# ML estimates

We ran ML-r²SCAN+rVV10 on TaTiMn4Ge2S12 (C2/m) and found that its predicted E_gap is 0.0 eV.

We ran ML-r2SCAN on Na2W6N9 (I-43m) and found that its predicted E_gap is 0.0 eV.

We ran ML-r²SCAN+rVV10 on C24H30O18P6Tb2 (P-1) (remark: 4f levels left out) and found that its predicted E_gap is 4.1 eV.

We ran ML-r2SCAN on ZrVCo4 (F-43m) and found that its predicted E_gap is 0.0 eV.

We ran ML-r2SCAN on SrCa8Ir2 (C2/m) and found that its predicted E_gap is 0.0 eV.

We ran ML-r2SCAN on YGd7O12 (R-3) and found that its predicted E_gap is 4.2 eV.

We ran ML-r²SCAN+rVV10 on LaMgRh (I4/mmm) and found that its predicted E_gap is 0.0 eV.

We ran ML-r2SCAN on SrPd9In2 (P4/mmm) and found that its predicted E_gap is 0.0 eV.

When K2PbGeCl6 (R3) is calculated with ML-r²SCAN+rVV10, the predicted E_gap is 3.0 eV.

When Co4AlN5 (I-4) is calculated with ML-r2SCAN, the predicted E_gap is 0.0 eV.

We ran ML-r2SCAN on Ag3CrO4F (P-43m) and found that its predicted E_gap is 1.3 eV.

When Pt2InSn (P63/mmc) is calculated with ML-PBEsol, the predicted E_gap is 0.0 eV.

When NbMo6Se8 (P1) is calculated with ML-r2SCAN, the predicted E_gap is 0.0 eV.

When HfTa5C6 (C2/m) is calculated with ML-r2SCAN, the predicted E_gap is 0.0 eV.

When Sr3Ti2GeO9 (P4/ncc) is calculated with ML-r²SCAN0, the predicted E_gap is 4.7 eV.

When SnZnP4 (Pbam) is calculated with ML-r2SCAN, the predicted E_gap is 0.4 eV.

We ran ML-r2SCAN on Hf2Sc3GeH9 (P3m1) and found that its predicted E_gap is 0.0 eV.

When Ga3ZnN (Pm-3m) is calculated with ML-r2SCAN, the predicted E_gap is 0.0 eV.

When LaMg2ScGa2Se2 (P3m1) is calculated with ML-r²SCAN+D4, the predicted E_gap is 0.0 eV.

We ran ML-r2SCAN on NbCr2Co9 (Pmm2) and found that its predicted E_gap is 0.0 eV.

When RhMnVS4 (Imma) is calculated with ML-r2SCAN, the predicted E_gap is 0.0 eV.

When Cu2Ta3NbO11 (Cc) is calculated with ML-r²SCAN+U, the predicted E_gap is 1.8 eV.

We ran ML-r2SCAN on K2GaIO6 (Fm-3m) and found that its predicted E_gap is 0.3 eV.

When Bi6RuO12 (I422) is calculated with ML-r2SCAN, the predicted E_gap is 0.1 eV.